Surrogate-model predictions

When Mo(110)/Nb3Au(110) is calculated with ML-r2SCAN+rVV10, the work per unit area to separate the interface into two free surfaces is 4.92 J m-2.

We ran ML-r2SCAN+rVV10 on YRh2(100)/Zr2Si(101) and found that its work per unit area to separate the interface into two free surfaces is 4.23 J m-2.

We ran ML-r2SCAN+rVV10 on BaPd(010)/ErAuSn(110) (remark: this method failed a lab check: work of separation) and found that its work per unit area to separate the interface into two free surfaces is 1.51 J m-2.

We ran ML-r2SCAN+rVV10 on cubic TaN(100)/Cu3Ge(100) and found that its work per unit area to separate the interface into two free surfaces is 2.13 J m-2.

When Ge(110)/tetragonal PbTiO3(100) is calculated with ML-r2SCAN+rVV10, the work per unit area to separate the interface into two free surfaces is 0.83 J m-2.

When I4/mmm TiAl3(101) on P6/mmm SrPd5(0001) is calculated with ML-r2SCAN+rVV10, the work per unit area to separate the interface into two free surfaces is 4.68 J m-2.

We ran ML-r2SCAN+rVV10 on YGe3(010)/YbHg(100) and found that its work per unit area to separate the interface into two free surfaces is 2.47 J m-2.

When P6222 TaGe2(10-10) on P63/mmc PtSn(10-10) is calculated with ML-r2SCAN+rVV10, the work per unit area to separate the interface into two free surfaces is 2.34 J m-2.